{"formula": "Ir6Mg24Y3Sm", "sg": "I4/m", "xc": "ML-r2SCAN meta-GGA", "formation enthalpy with spin-orbit coupling [eV/atom]": -0.3}
{"formula": "Zn5La4Ca", "sg": "P4/mmm", "xc": "ML-r2SCAN meta-GGA", "formation enthalpy with spin-orbit coupling [eV/atom]": -0.3}